Values estimated by a neural network:

compound, space group, system, method, E_vac − E_F [eV]
Nb5GaSn2, I4/mcm, (210) surface, ML-r2SCAN, 4.2